formula, theory, remark, work of adhesion [J/m2]
bilayer AuI2, ML-r²SCAN+rVV10, this method failed a lab check, 0.269
Sb2TeSe2 homobilayer, ML-r²SCAN+rVV10, this method failed a lab check, 0.311
NiI2 homobilayer (parent space group 166), ML-r²SCAN+rVV10, this method failed a lab check, 0.228
Zn3Si2O5(OH)4 homobilayer (parent space group 185), ML-r²SCAN+rVV10, this method failed a lab check, 0.349
bilayer TaCoTe4, ML-r²SCAN+rVV10, this method failed a lab check, 0.357
FrTaBr6 homobilayer, ML-r²SCAN+rVV10, this method failed a lab check, 0.227
bilayer La2Te2S, ML-r²SCAN+rVV10, this method failed a lab check, 0.290
CdCl2 homobilayer, ML-r²SCAN+rVV10, this method failed a lab check, 0.181
ThNI homobilayer, ML-r²SCAN+rVV10, this method failed a lab check, 0.277
CuTe2I homobilayer, ML-r²SCAN+rVV10, this method failed a lab check, 0.301
Hg3PSe4Br homobilayer, ML-r²SCAN+rVV10, this method failed a lab check, 0.325
bilayer AlBr3, ML-r²SCAN+rVV10, this method failed a lab check, 0.166
CoCl2 homobilayer, ML-r²SCAN+rVV10, this method failed a lab check, 0.207
VIrTe4 homobilayer, ML-r²SCAN+rVV10, this method failed a lab check, 0.413
WNCl3 homobilayer, ML-r²SCAN+rVV10, this method failed a lab check, 0.181
Sb2BSe2 homobilayer, ML-r²SCAN+rVV10, this method failed a lab check, 0.320
La2TiI2 homobilayer, ML-r²SCAN+rVV10, this method failed a lab check, 0.257
ZnAsS3 homobilayer, ML-r²SCAN+rVV10, this method failed a lab check, 0.268
bilayer PdBr2, ML-r²SCAN+rVV10, this method failed a lab check, 0.262
bilayer Bi2Te3, ML-r²SCAN+rVV10, this method failed a lab check, 0.301
SnPO3F homobilayer, ML-r²SCAN+rVV10, this method failed a lab check, 0.312
bilayer TaHfTe2, ML-r²SCAN+rVV10, this method failed a lab check, 0.447
Li3TeO3(OH) homobilayer, ML-r²SCAN+rVV10, this method failed a lab check, 0.290
bilayer Sb2SeS2, ML-r²SCAN+rVV10, this method failed a lab check, 0.287
bilayer YNBr, ML-r²SCAN+rVV10, this method failed a lab check, 0.234
Mn5S2I6 homobilayer, ML-r²SCAN+rVV10, this method failed a lab check, 0.240
bilayer SnAsHO3, ML-r²SCAN+rVV10, this method failed a lab check, 0.329
VMnSe3 homobilayer, ML-r²SCAN+rVV10, this method failed a lab check, 0.385
Nb3SeCl7 homobilayer, ML-r²SCAN+rVV10, this method failed a lab check, 0.240
Bi3S4 homobilayer, ML-r²SCAN+rVV10, this method failed a lab check, 0.317
bilayer KGa3H3O3, ML-r²SCAN+rVV10, this method failed a lab check, 0.295
bilayer ReSeTe, ML-r²SCAN+rVV10, this method failed a lab check, 0.336